| Crystal | Space group | System | Method | Energy to exchange two nearby atoms [eV] |
|---|---|---|---|---|
| LaFe2SiN | No. 63 | Fe and Si on each other's sites, charge: 0 | ML-r2SCAN meta-GGA | 2.32 |
| Sc9S2 | No. 193 | S and Sc on each other's sites, charge: 0 | ML-r2SCAN meta-GGA | 2.89 |
| VSiCl6 | R-3 | Si and V on each other's sites, charge: 0 | ML-r2SCAN+U | 3.34 |
| Ir6Si5 | No. 11 | Ir and Si on each other's sites, charge: 0 | ML-r2SCAN meta-GGA | 2.22 |
| ZrRhMg | No. 190 | Rh and Mg on each other's sites, charge: 0 | ML-r2SCAN meta-GGA | 1.33 |
| CoW | No. 198 | Co and W on each other's sites, charge: 0 | ML-r2SCAN meta-GGA | 1.30 |
| TiPd5P | No. 123 | Pd and Ti on each other's sites, charge: 0 | ML-r2SCAN meta-GGA | 1.50 |
| Pt2Al3 | P-3m1 | Al and Pt on each other's sites, charge: 0 | ML-r2SCAN meta-GGA | 2.84 |
| CeZr7O16 | No. 1 | Ce and Zr on each other's sites, charge: 0 | ML-r2SCAN meta-GGA | -0.14 |
| AuAlS2 | I-42d | Al and Au on each other's sites, charge: 0 | ML-r2SCAN meta-GGA | 1.02 |
| MgAl | Pm-3m | Mg and Al on each other's sites, charge: 0 | ML-r2SCAN meta-GGA | 0.36 |
| Cu2CdGeTe4 | I-42m | Cd and Cu on each other's sites, charge: 0 | ML-r2SCAN+rVV10 | 0.22 |